Approximate values from a learned model for known or invented materials (not simulated directly)

1. Mg2AuAl in P63/mmc: ML-r2SCAN meta-GGA ε″ (interband, 3 eV) 16.1
2. tetragonal Rh3Cu2Mg in P4/mmm: ML-r2SCAN meta-GGA C66 85.5 GPa